Estimated by a model fitted to DFT

- Fm-3m LaH2(110) on I-42d CuAlSe2(110): ML-estimated r²SCAN+rVV10 (remark: this method failed a lab check: work of separation) work per unit area to separate the interface into two free surfaces 1.41 J m⁻²
- I4/mmm MoSi2(110) on P6/mmm MgB2(10-10): ML-estimated r²SCAN+rVV10 work per unit area to separate the interface into two free surfaces 3.47 J m⁻²
- Fd-3m Pd13Te3(100) on Pn-3m SiC2N4(100): ML-estimated r²SCAN+rVV10 (remark: this method failed a lab check: work of separation) work per unit area to separate the interface into two free surfaces 0.88 J m⁻²
- rhombohedral RbSmS2(0001) covered by hexagonal Er(10-10): ML-estimated r²SCAN+rVV10 (remark: this method failed a lab check: work of separation) work per unit area to separate the interface into two free surfaces 0.23 J m⁻²
- Fm-3m Rh(100) on P-421m BaTe3(100): ML-estimated r²SCAN+rVV10 (remark: this method failed a lab check: work of separation) work per unit area to separate the interface into two free surfaces 2.72 J m⁻²
- cubic Cs2TeBr6(100) covered by cubic Th(100): ML-estimated r²SCAN+rVV10 (remark: this method failed a lab check: work of separation) work per unit area to separate the interface into two free surfaces 0.44 J m⁻²
- tetragonal LuVO4(110) covered by cubic TaC(100): ML-estimated r²SCAN+rVV10 (remark: this method failed a lab check: work of separation) work per unit area to separate the interface into two free surfaces 1.19 J m⁻²
- TiO2(100) [P4_2/mnm] covered by tetragonal Sn(110): ML-estimated r²SCAN+rVV10 (remark: this method failed a lab check: work of separation) work per unit area to separate the interface into two free surfaces 0.52 J m⁻²
- cubic CsF(110) covered by tetragonal TaAs(101): ML-estimated r²SCAN+rVV10 (remark: this method failed a lab check: work of separation) work per unit area to separate the interface into two free surfaces 0.3 J m⁻²
- orthorhombic LaRhO3(110) covered by orthorhombic LaGaO3(110): ML-estimated r²SCAN+rVV10 work per unit area to separate the interface into two free surfaces 2.03 J m⁻²
- tetragonal AgAuF4(100) covered by orthorhombic AlInN2(100) [wurtzite (11-20)]: ML-estimated r²SCAN+rVV10 work per unit area to separate the interface into two free surfaces 3.15 J m⁻²
- cubic NbN(100) covered by tetragonal MnAl(001): ML-estimated r²SCAN+rVV10 work per unit area to separate the interface into two free surfaces 2.89 J m⁻²
- orthorhombic BaPd(010) covered by tetragonal WSi2(001): ML-estimated r²SCAN+rVV10 work per unit area to separate the interface into two free surfaces 1.74 J m⁻²
- P4/mmm MnPd(101) on Pnma Ca2Si(001): ML-estimated r²SCAN+rVV10 (remark: this method failed a lab check: work of separation) work per unit area to separate the interface into two free surfaces 2.22 J m⁻²
- cubic CuI(110) covered by trigonal Ag2F(10-10): ML-estimated r²SCAN+rVV10 (remark: this method failed a lab check: work of separation) work per unit area to separate the interface into two free surfaces 0.58 J m⁻²
- orthorhombic HfSi(001) covered by tetragonal Ta3B2(100): ML-estimated r²SCAN+rVV10 work per unit area to separate the interface into two free surfaces 3.61 J m⁻²
- hexagonal Mg(0001) covered by cubic ScRh3(110): ML-estimated r²SCAN+rVV10 work per unit area to separate the interface into two free surfaces 3.28 J m⁻²
- P42/mnm SnO2(100) on P4/nmm BiOCl(001): ML-estimated r²SCAN+rVV10 work per unit area to separate the interface into two free surfaces 0.23 J m⁻²
- Pm-3m LiTl(110) on Pmc21 ScAlN2(110) [wurtzite (10-10)]: ML-estimated r²SCAN+rVV10 (remark: this method failed a lab check: work of separation) work per unit area to separate the interface into two free surfaces 1.68 J m⁻²
- GaSe(0001) [P6_3/mmc] covered by tetragonal Nb4O5(201): ML-estimated r²SCAN+rVV10 (remark: this method failed a lab check: work of separation) work per unit area to separate the interface into two free surfaces 0.46 J m⁻²
- I41/amd MoB(001) on P-3m1 MgI2(01-11): ML-estimated r²SCAN+rVV10 (remark: this method failed a lab check: work of separation) work per unit area to separate the interface into two free surfaces 0.52 J m⁻²
- P-3m1 PdTe2(0001) on P63mc CdS(10-10): ML-estimated r²SCAN+rVV10 (remark: this method failed a lab check: work of separation) work per unit area to separate the interface into two free surfaces 0.49 J m⁻²
- I4/mmm In(101) on Fd-3m YIr2(100): ML-estimated r²SCAN+rVV10 work per unit area to separate the interface into two free surfaces 2.75 J m⁻²
- R-3m NaYS2(10-14) on Fm-3m Ba2MgWO6(110): ML-estimated r²SCAN+rVV10 work per unit area to separate the interface into two free surfaces 0.96 J m⁻²
- tetragonal Sr4P2O(110) covered by orthorhombic PdSi(101): ML-estimated r²SCAN+rVV10 (remark: this method failed a lab check: work of separation) work per unit area to separate the interface into two free surfaces 1.15 J m⁻²
- Fm-3m NiSi2(110) on R-3c Cr2O3(10-11): ML-estimated r²SCAN+rVV10 (remark: this method failed a lab check: work of separation) work per unit area to separate the interface into two free surfaces 1.58 J m⁻²
- P4/mmm Sr2Nb5O9(001) on Pm-3m RbCaF3(100): ML-estimated r²SCAN+rVV10 (remark: this method failed a lab check: work of separation) work per unit area to separate the interface into two free surfaces 1.16 J m⁻²
- cubic Ta(111) covered by hexagonal WC(10-10): ML-estimated r²SCAN+rVV10 work per unit area to separate the interface into two free surfaces 5.08 J m⁻²
- Pnma CaH2(011) on I-42m Cu2CdGeTe4(103): ML-estimated r²SCAN+rVV10 work per unit area to separate the interface into two free surfaces 0.82 J m⁻²
- Be(0001)–ZnTiO3(10−14) interface: ML-estimated r²SCAN+rVV10 (remark: this method failed a lab check: a work of adhesion's change between two substrates) reversible work per unit area to separate the interface into two free surfaces 1.39 J m⁻²
- hexagonal WSe2(0001) covered by monoclinic TiO(20-1): ML-estimated r²SCAN+rVV10 (remark: this method failed a lab check: work of separation) work per unit area to separate the interface into two free surfaces 0.85 J m⁻²
- hexagonal TaSi2(10-10) covered by cubic VN(100): ML-estimated r²SCAN+rVV10 work per unit area to separate the interface into two free surfaces 2.25 J m⁻²